Machine-learned estimates follow: all values approximate what the named method would give, and none is a calculation or measurement. Some random noise has been added.

We report the ML-estimated r2SCAN+rVV10 relaxed work of separation for an overlayer of chromium(110) on rock salt-type tantalum carbide (110) with 0.79 ML of oxygen at the buried interface (remark: this method has passed no lab check, and failed one on pairs that react) as about 1.68 J m-2.
With exchange and correlation described by ML-estimated r2SCAN+rVV10, the relaxed separation work (lower of the values for leaving the impurity on the film or on the substrate) for rhodium(111) deposited over 9.2e14 atoms/cm² of hydrogen on hafnium oxide (001) (tetragonal zirconia type) (remark: this method failed a lab check: a work of adhesion's change between two substrates) is about 0.8 J m-2.
For a system consisting of palladium(001) bonded to alumina(11-20) (corundum type) with 5.6e14 atoms/cm² of nitrogen in between (remark: this method failed a lab check: a work of adhesion's change between two substrates), the ML-estimated r2SCAN+rVV10 interfacial work of separation is 0.8 J m-2.
With ML-estimated DFT-r2SCAN, the relaxed separation work for the molybdenum(110)/rock salt-type sodium chloride (110) junction incorporating 1/3 ML of carbon (remark: not checked against measurements) is 0.3 J m-2.
Entry for an interface holding 7.7e14 chlorine atoms per square centimetre between copper(001) and W5Si3-type pentatungsten trisilicide (101) (remark: this method has passed no lab check, and failed one on pairs that react): ML-estimated r2SCAN+rVV10 work of separation (relaxed, with the impurity staying on whichever surface gives the lower energy) = 0.9 J m-2.
For the thallium(0001)-on-ζ-Fe2N-type ditungsten carbide (101) interface carrying an amount of fluorine equivalent to 1.23 ML (remark: this method has passed no lab check, and failed one on pairs that react), we find the ML-estimated r2SCAN+rVV10 interfacial work of separation to be 1.4 J m-2.
The ML-estimated DFT-r2SCAN result for the work of separation (relaxed, with the impurity staying on whichever surface gives the lower energy) of palladium(111) on wurtzite-type zinc oxide (10-10) with 9.9 atoms/nm² of hydrogen where the two meet (remark: not checked against measurements) is 1.2 J m-2.
What does ML-estimated r2SCAN+rVV10 give for the work of separation of aluminum(111) bonded to CrB-type tantalum monoboride (111) with hydrogen at a dose of 1.2e15 cm^-2 in between (remark: this method has passed no lab check, and failed one on pairs that react)? 1.47 J m-2.
The ML-estimated DFT-r2SCAN separation energy per unit area (after relaxation, impurity kept on the side that minimizes the energy) for the thallium(0001)/ζ-Fe2N-type dimolybdenum carbide (110) boundary decorated with 6.7 atoms of fluorine per square nanometre (remark: not checked against measurements) is 0.6 J m-2.
Next is the interface between bismuth(0001) and A-type sesquioxide-type lanthanum oxide (0001) containing 10.8 atoms of magnesium per square nanometre (remark: this method failed a lab check: a work of adhesion's change between two substrates), where ML-estimated r2SCAN+rVV10 puts the relaxed separation work (lower of the values for leaving the impurity on the film or on the substrate) at about 0.9 J m-2.
Based on ML-estimated DFT-r2SCAN, the relaxed work of adhesion for scheelite-type barium tungstate (001) coated with gold(111), with sulfur at 9.5 atoms per nm² at the boundary (remark: not checked against measurements) is estimated at about 0.06 J m-2.
